Nb12Mn4Ti3B21 (Cmmm) was studied in ML-r²SCAN, where its optical reflectivity R at 650 nm equals 53.7 %. Within ML-r²SCAN, MoHoO4Cl (C2/m) is found to have a phonon free energy at 298 K of 24 meV per atom.